Machine-learning estimates, not calculations

According to ML-HSE, In on Al's site next to Mo on Al's site in θ-Al2O3 in C2/m has an Eb (In_{Al} (q = 0) + Mo_{Al} (q = +1) ⇌ (In_{Al}–Mo_{Al}) (q = +1), positive = bound) of 0.01 eV.
At the estimated HSE level, a pair made of Al-site Sr and K in an interstitial position in AlN shows an Eb (Sr_{Al} (q = -1) + K_{i} (q = +1) ⇌ (Sr_{Al}–K_{i}) (q = 0), positive = bound) of 0.83 eV.
According to ML-estimated HSE, a pair made of Si-site Ge and C-site Re in 3C-SiC has an Eb (Fermi energy at the conduction band edge, positive = bound) of 0.14 eV.
According to ML-estimated HSE, a pair made of substitutional O and Cr in an interstitial position in Si has an Eb (O_{Si} (q = -1) + Cr_{i} (q = +1) ⇌ (O_{Si}–Cr_{i}) (q = 0), positive = bound) of 2.12 eV.